Predictions of a model fitted to DFT (not calculations):

We ran ML-r2SCAN+rVV10 on La(111) on Nb2C(01−11) (anti-CdI2 structure) (remark: this method failed a lab check) and found that its work of separation is 2.70 J/m².